Properties predicted by machine learning for possibly hypothetical materials (not first-principles results)

* Ga2MoS in P4/mmm, (110) surface: ML-r2SCAN meta-GGA surface energy 0.46 J/m²
* MoSn₂ in P6₂22, No. 180, (213̄1) face: ML-r2SCAN meta-GGA surface energy 1.13 J/m²
* MgRhAg2 in P4/mmm, (110) surface: ML-r2SCAN meta-GGA surface energy 1.31 J/m²
* NdCuGeH in P4/nmm, No. 129, (1 0 0) face: ML-r2SCAN meta-GGA surface energy 1.35 J/m²
* VZnC in P1, No. 1, (1 1̄ 2) face: ML-r2SCAN meta-GGA surface energy 1.54 J/m²
* Rh₂IrTe₃ in P6₃/mmc, No. 194, (101̄0) face: ML-r2SCAN+rVV10 surface energy 0.77 J/m²
* Pa3S3Br in R-3, (11-23) surface: ML-r2SCAN+rVV10 surface energy 0.89 J/m²
* InSi₃Pb₂Se₂S in C2/m, No. 12, (1 3 1) face: ML-r2SCAN+rVV10 surface energy 0.55 J/m²
* Ra₆Al₃B₃N₁₀ in Cc, No. 9, (1 1 0) face: ML-r2SCAN meta-GGA surface energy 0.69 J/m²
* Zr₁₂PdZn₃ in P4/mmm, No. 123, (1 1 1) face: ML-r2SCAN meta-GGA surface energy 1.80 J/m²
* Sc₁₂NbV₂Pd₆S₁₂ in P4/nmm, No. 129, (0 0 1) face: ML-r2SCAN meta-GGA surface energy 0.64 J/m²
* Mn₂IrAl in Pmn2₁, No. 31, (1 2 0) face: ML-DFT (PBEsol) surface energy 2.51 J/m²
* GdFe₂Co₂B₁₇ in Fdd2, No. 43, (1 0 0) face: ML-DFT (PBEsol) surface energy 2.49 J/m²
* DyIrZn2 in Fm-3m, (311) surface: ML-DFT (PBEsol) surface energy 1.21 J/m²
* Pt₈Al in I4/mmm, No. 139, (3 0 1) face: ML-r2SCAN meta-GGA surface energy 1.69 J/m²
* MgAg3Al5 in Cmcm, (001) surface: ML-r2SCAN meta-GGA surface energy 0.88 J/m²